Machine-learning estimates, not calculations

| Compound | System | Functional | Diffusion barrier [eV] |
|---|---|---|---|
| 3C-SiC | I_Si–V_Si complex [0] | ML-HSE06 | 4.89 |